{"formula": "CaCu3AlSi (calcium copper aluminum silicide)", "sg": "P2/m", "xc": "ML-r2SCAN", "luminous transmittance T_lum for a 10 nm thin film [%]": 29.9}
{"formula": "Y2MgGaC (yttrium magnesium gallium carbide)", "sg": "P4/mmm", "xc": "ML-r2SCAN", "luminous transmittance T_lum for a 10 nm thin film [%]": 33.0}